ML estimates for known or invented materials (not calculations):

| formula | theory | remark | n-type SBH [eV] |
|---|---|---|---|
| NiAs2/Si(111), with Te segregation | ML-r2SCAN with HSE06 band edges | this method failed a lab check | 0.4 |